Approximate values from a learned model for materials that may not exist (not calculations).

According to ML-r2SCAN, VMoIrB2 [Imm2] has a shear modulus G of 174 GPa. According to ML-r2SCAN, NbHfO3N [P-1] has a shear modulus G of 97 GPa. At the ML-r2SCAN level, Au2SrBa3 [Pbam] shows a shear modulus G of 8 GPa. At the ML-r2SCAN level, Pd3Ga4Zn2Sc2S14 [P63/mmc] shows a shear modulus G of 28 GPa.